Surrogate-model predictions

ML-predicted r2SCAN+rVV10 run on PbS (110) with a MgGeP2 (100) overlayer finished: work of separation = 0.55 J/m^2
ML-predicted r2SCAN+rVV10 run on Cmcm ZrGe2(010) on P63mc ZnO(11-20) (remark: this method failed a lab check: work of separation) finished: work of separation = 2.58 J/m^2
ML-predicted r2SCAN+rVV10 run on Na2O (111) with a Ru7B3 (0001) overlayer (remark: this method failed a lab check: work of separation) finished: work of separation = 1.6 J/m^2
ML-predicted r2SCAN+rVV10 run on P63/mmc LiO(0001) on Pnma SrCO3(001) finished: work of separation = 1.53 J/m^2